Note: every value here is a machine-learned estimate of the named method's result; none was calculated or measured. Some random noise has been added.

[ML-r2SCAN] The segregation energy (negative when the best interface site is more stable than a site inside the semiconductor) for N occupying one Si site at the Si(001) face beneath a layer of amorphous SiO2 (remark: an idealized interface; a learned potential made the glass) is -2.20 eV.
According to ML-r2SCAN, the solute segregation energy (energy with the dopant at its preferred interface site less that with it in the semiconductor) for one Sb atom in place of a host Si atom in the interfacial region of Mg (hcp)/Si(001) (remark: an idealized interface) equals about -1.11 eV.
The value we adopt for the ML-HSE06 total complex binding energy (summed formation energies of the neutral constituents minus that of the neutral cluster) of the vacancy-dopant cluster MgAl2V in germanium is 2.2 eV.
If you need the relaxed separation energy per unit area for Au(111) on RuO2(100) (rutile structure) with Zr at 3/4 monolayer coverage trapped beneath the film (remark: not checked against measurements), ML-r2SCAN gives 1.2 J/m².
Checked the ML-r2SCAN interfacial dopant segregation energy for Zn on a host lattice site at the boundary between Ge(001) and a film of TiAl2 (remark: an idealized interface) and got about -1.07 eV.
Evaluating the neutral binding energy (referenced to the two isolated neutral defects, positive if pairing is favoured) for MgO containing a single O vacancy and the Ni_i defect as nearest neighbours with ML-HSE06 gives about 4.64 eV.
For reference, the ML-r2SCAN bulk-to-interface transfer energy (dopant energy at the best interface site minus that in the semiconductor) for Pt at an interstitial site placed at the NiSi2-on-Ge(001) interface (remark: an idealized interface) is about -1.6 eV.
We report the ML-HSE06 binding energy for a defect pair in rhombohedral LaAlO3 with an extra Ti atom between lattice sites next to a single Ge atom replacing Al (remark: all defects neutral) as about 0.5 eV.
